Within ML-r²SCAN+SOC, AgScO2 (silver scandium oxide) (P21/c) is found to have an energy separation of the spin-split valence bands of 0.00 meV.

Ba3Cu (C2/m) was studied in ML-r²SCAN, where its rms Fermi velocity ⟨v_F²⟩^(1/2) equals 2.73 ×10⁵ m/s.

the Sr-Y compound SrY2 (P63/mmc) was studied in ML-r²SCAN, where its rms Fermi velocity ⟨v_F²⟩^(1/2) equals 2.39 ×10⁵ m/s.

KO12P4Sm (C2/m) (at 300 kelvin) was studied in ML-r²SCAN, where its heat capacity at constant volume (Cv) equals 1.94 MJ/(m³ K).

Ca2AgInS4 (calcium silver indium sulfide) (Fmm2) was studied in ML-r²SCAN, where its electron effective mass along c equals 0.29 m₀.

Within ML-r²SCAN, CHf3Se3 (P21/m) is found to have a cohesive energy of 6.26 eV atom⁻¹.

ZrSnTe4 (zirconium tin telluride) (P2/m) was studied in ML-r²SCAN+rVV10, where its crystal density equals 6.20 g/cm^3.

Within ML-r²SCAN, YScNiPt (F-43m) is found to have an optical reflectivity R at 633 nm of 51.0 %.

Within ML-r²SCAN, MnKCr4Se8 (F-43m) is found to have a sound velocity vT (shear mode) of 2.03 km s⁻¹.

Within ML-r²SCAN, the Sc-Co-Al compound Sc4CoAl3 (P4/mmm) is found to have an optical reflectivity R at 550 nm of 54.4 %.

Within ML-HSE06+D3, CdSnSe (cadmium tin selenide) (Cmme) is found to have a net magnetization of 0.000 μ_B/atom.

Within ML-r²SCAN, Ca4Ag3Si (calcium silver silicide) (R-3m) is found to have a T_vis of a 10 nm film of 46.9 %.